Output of a DFT surrogate (not first-principles results)

Calculations on a crystalline Ag3Pb gate on a-Al2O3 with ML-r²SCAN (remark: a learned potential made the glass; this method failed a lab check) yield an EWF of 4.25 eV.